Neural-network predictions

When PtPdSe4 [No. 25] is calculated with ML-r2SCAN, the bare conduction-electron plasma energy Ep is 2.82 eV.
When Ga2Mo3TaC2 [No. 156] is calculated with ML-r2SCAN, the bare conduction-electron plasma energy Ep is 4.74 eV.
We ran ML-r2SCAN on ScInSn [Pnma] and found that its bare conduction-electron plasma energy Ep is 3.56 eV.
We ran ML-r2SCAN on Pd3MoZr4 [No. 123] and found that its bare conduction-electron plasma energy Ep is 4.47 eV.
When NiPd2Lu [No. 40] is calculated with ML-r2SCAN, the bare conduction-electron plasma energy Ep is 3.64 eV.
We ran ML-r2SCAN on Ca2Au4InSn3 [P-4m2] and found that its bare conduction-electron plasma energy Ep is 5.56 eV.
We ran ML-r2SCAN on CuGeAs2 [No. 122] and found that its bare conduction-electron plasma energy Ep is 4.25 eV.
When Fe3V2Nb [No. 123] is calculated with ML-r2SCAN, the bare conduction-electron plasma energy Ep is 4.49 eV.
We ran ML-r2SCAN on MnVSi4 [No. 12] and found that its bare conduction-electron plasma energy Ep is 3.20 eV.
When Mg4Rh [I4/m] is calculated with ML-r2SCAN, the bare conduction-electron plasma energy Ep is 5.05 eV.
When Zn7Ir4Ba3 [No. 111] is calculated with ML-r2SCAN, the bare conduction-electron plasma energy Ep is 2.66 eV.
When ScMgZnAl [F-43m] is calculated with ML-r2SCAN, the bare conduction-electron plasma energy Ep is 4.55 eV.
When Ag3Ir2Ba3 [No. 63] is calculated with ML-r2SCAN, the bare conduction-electron plasma energy Ep is 2.20 eV.
We ran ML-r2SCAN on FePtMg2La [No. 107] and found that its bare conduction-electron plasma energy Ep is 3.36 eV.
When AlTaTiC [No. 187] is calculated with ML-r2SCAN, the bare conduction-electron plasma energy Ep is 3.39 eV.
We ran ML-r2SCAN on Ir2Ti3Si3 [No. 189] and found that its bare conduction-electron plasma energy Ep is 3.02 eV.
When TiZr2Ga [No. 123] is calculated with ML-r2SCAN, the bare conduction-electron plasma energy Ep is 3.03 eV.
When Zn3Pd4MgAg2 [No. 225] is calculated with ML-r2SCAN, the bare conduction-electron plasma energy Ep is 6.71 eV.
We ran ML-r2SCAN on Ga2Au8Cr [No. 12] and found that its bare conduction-electron plasma energy Ep is 5.36 eV.
When BiNi2Y5 [No. 140] is calculated with ML-r2SCAN, the bare conduction-electron plasma energy Ep is 1.96 eV.
When MnHf4C5 [No. 166] is calculated with ML-r2SCAN, the bare conduction-electron plasma energy Ep is 3.07 eV.
We ran ML-r2SCAN on Ba4Zn2Ga [R-3m] and found that its bare conduction-electron plasma energy Ep is 2.49 eV.
We ran ML-r2SCAN on Sc24Y16Ca2Ba3 [No. 139] and found that its bare conduction-electron plasma energy Ep is 1.78 eV.
When AlSnTe3 [Cmc21] is calculated with ML-r2SCAN+rVV10, the bare conduction-electron plasma energy Ep is 1.95 eV.